Rough figures, taken from calculations and perturbed at random

ferroelectric orthorhombic HfO2, carbon-strontium pair (C_O–Sr_Hf) by approximate HSE (remark: C_O–Sr_Hf(+5) has rearranged away from the named sites; C_O–Sr_Hf(+5) may not be converged; C_O–Sr_Hf(+4) has rearranged away from the named sites; C_O–Sr_Hf(+4) may not be converged) -> transition level below conduction band (+5/+4) 5.18 eV